Machine-learning estimates, not calculations

At the surrogate r2SCAN+rVV10 level, a Ga(010) coating on ZrO2-terminated BaZrO₃(001) (cubic perovskite structure) (remark: this method failed a lab check: a work of adhesion's change between two substrates) shows an ideal work of separation of 0.8 J m-2.
At the surrogate r2SCAN+rVV10 level, Pnma PtGe(001) on Fdd2 Sr3As4(110) (remark: this method failed a lab check: work of separation) shows an ideal work of separation of 1.4 J m-2.
According to surrogate r2SCAN+rVV10, an Im3̄m Mo(110)/P6₃/mmc Co(0001) stack has an ideal work of separation of 5.1 J m-2.
According to surrogate r2SCAN+rVV10, a Fm3̄m Cu(110)/F4̄3m BeSe(100) stack (remark: this method failed a lab check: work of separation) has an ideal work of separation of 1.6 J m-2.
According to surrogate r2SCAN+rVV10, an I4/mcm Ta₂Si(211)/I4/mmm ZrH₂(101) stack has an ideal work of separation of 2.8 J m-2.
According to surrogate r2SCAN+rVV10, a Pnnm PtGe₂(110)/P4/nmm PbClF(001) stack (remark: this method failed a lab check: work of separation) has an ideal work of separation of 0.3 J m-2.
At the surrogate r2SCAN+rVV10 level, a P4/mmm TiAl(101)/Pm3̄m TiTc(111) stack shows an ideal work of separation of 4.2 J m-2.
At the surrogate r2SCAN+rVV10 level, a P3̄1m Ta₂N(0001)/P6/mmm ScB₂(0001) stack shows an ideal work of separation of 9.3 J m-2.
According to surrogate r2SCAN+rVV10, a P6₃/m Nb₃S₄(112̄0)/Ibam Ba₂ZnBi₂(110) stack (remark: this method failed a lab check: work of separation) has an ideal work of separation of 0.9 J m-2.
At the surrogate r2SCAN+rVV10 level, a Pnma Ir₂Si(001)/R3m KBrO₃(112̄0) stack (remark: this method failed a lab check: work of separation) shows an ideal work of separation of 1.4 J m-2.
According to surrogate r2SCAN+rVV10, P21/c NdS2(010) on Fm-3m CsF(100) has an ideal work of separation of 0.6 J m-2.
According to surrogate r2SCAN+rVV10, a P4̄2₁m AgYTe₂(101)/Cmc2₁ Gd₃GaO₆(110) stack has an ideal work of separation of 0.6 J m-2.